Machine-learning estimates for known or invented materials:

ML-r2SCAN+U run on Bi2 Cr3 O8 [P63mc] finished: estimated bandgap = 0.00 eV
an ML model of a dielectric-dependent hybrid + SOC run on interface of β-In0.25Al0.75GaO3 with β-Al1.25In0.5Ga0.25O3, (001) orientation, at the in-plane lattice constant of β-Al0.5In0.5GaO3 (remark: this method failed a lab check) finished: hole barrier from the first layer into the second layer = 0.18 eV